A fitted model's guesses for materials that may not exist

ML-DFT (r2SCAN) run on ZrV2H (C2) finished: incompressibility = 123 GPa